Estimates from a network trained on simulations for real and hypothetical materials (not first-principles results).

ML-DFT (r2SCAN) run on monoclinic Ac2 Al4 Ca6 O15(001) slab in C2, from the bulk band edges finished: VBM depth below vacuum = 4.81 eV
ML-hybrid DFT (HSE06) run on Cs2TeOF4 in Cmcm, (151) surface, from the bulk band edges finished: VBM depth below vacuum = 6.90 eV
ML-r2SCAN+rVV10 run on rhombohedral ordered YTlGa₂Se₃.₅S₀.₅(112̄0) slab in R3̄m, from the bulk band edges finished: VBM depth below vacuum = 4.78 eV
ML-hybrid DFT (HSE06) run on Rb6Mg7Te4Se4S2 in Fddd, (001) surface, from the bulk band edges finished: VBM depth below vacuum = 4.18 eV
ML-DFT (r2SCAN) run on hexagonal In1 N3 Sr3(0001) slab in P6₃/m, from the bulk band edges finished: VBM depth below vacuum = 3.74 eV
ML-hybrid DFT (HSE06) run on triclinic C₁₄H₁₆F₅N₃O(1̄11) slab in P1̄, from the bulk band edges finished: VBM depth below vacuum = 6.35 eV
ML-r2SCAN+rVV10 run on CsLiS in Pmma, (001) surface, from the bulk band edges finished: VBM depth below vacuum = 2.61 eV
ML-DFT (r2SCAN) run on tetragonal Mg1 O7 Ra2 Si2(100) slab in P4̄2₁m, from the bulk band edges finished: VBM depth below vacuum = 6.42 eV
ML-hybrid DFT (HSE06) run on monoclinic Ag2 F4 O2 Sr1(201̄) slab in C2/m, from the bulk band edges finished: VBM depth below vacuum = 7.63 eV
ML-hybrid DFT (HSE06) run on RaMnP2O7 in P-1, (01-1) surface, from the bulk band edges finished: VBM depth below vacuum = 6.60 eV
ML-DFT (r2SCAN) run on trigonal C1 N4 Zr2(101̄6) slab in P3̄m1, from the bulk band edges finished: VBM depth below vacuum = 5.64 eV
ML-DFT (r2SCAN) run on trigonal ordered MgSe₀.₅Te₀.₅(112̄0) slab in P3m1, from the bulk band edges finished: VBM depth below vacuum = 5.93 eV